Surrogate-model predictions

## film of NdHg(111) on BiOCl(001)
ML-predicted r²SCAN+rVV10 results
remark: this method failed a lab check: work of separation
ideal work of separation: 1.1 J/m2

## film of Ag(110) on InN(11-20)
ML-predicted r²SCAN+rVV10 results
remark: this method failed a lab check: work of separation
ideal work of separation: 1.43 J/m2

## film of Ir(111) on Te<sub>2</sub>SO<sub>7</sub>(110)
ML-predicted r²SCAN+rVV10 results
remark: this method failed a lab check: work of separation
ideal work of separation: 1.15 J/m2

## P63/mmc CrSb(0001) on Fm-3m TbTe(100)
ML-predicted r²SCAN+rVV10 results
ideal work of separation: 1.48 J/m2

## film of ZrTe<sub>2</sub>(0001) on Ti<sub>3</sub>O(10-10)
ML-predicted r²SCAN+rVV10 results
ideal work of separation: 1.84 J/m2

## film of V<sub>3</sub>B<sub>2</sub>(110) on ZrRh<sub>3</sub>(100)
ML-predicted r²SCAN+rVV10 results
ideal work of separation: 5.64 J/m2

## film of TbZn(100) on Ca<sub>4</sub>P<sub>2</sub>O(001)
ML-predicted r²SCAN+rVV10 results
remark: this method failed a lab check: work of separation
ideal work of separation: 1.39 J/m2

## film of Nb<sub>3</sub>Pt(110) on Bi<sub>12</sub>SiO<sub>20</sub>(110)
ML-predicted r²SCAN+rVV10 results
remark: this method failed a lab check: work of separation
ideal work of separation: 3.35 J/m2

## film of Mo(100) on CaZrO<sub>3</sub>(001)
ML-predicted r²SCAN+rVV10 results
remark: this method failed a lab check: work of separation
ideal work of separation: 2.34 J/m2

## film of Na<sub>2</sub>PtO<sub>2</sub>(011) on Cu<sub>2</sub>CdGeS<sub>4</sub>(110)
ML-predicted r²SCAN+rVV10 results
ideal work of separation: 0.64 J/m2

## La(001) on C-ended WC(0001) (tungsten carbide structure)
ML-predicted r²SCAN+rVV10 results
remark: this method has passed no lab check, and failed one on pairs that react
ideal work of separation: 5.26 J/m2

## film of Ru(0001) on SrMg<sub>2</sub>Sb<sub>2</sub>(10-11)
ML-predicted r²SCAN+rVV10 results
remark: this method failed a lab check: work of separation
ideal work of separation: 1.79 J/m2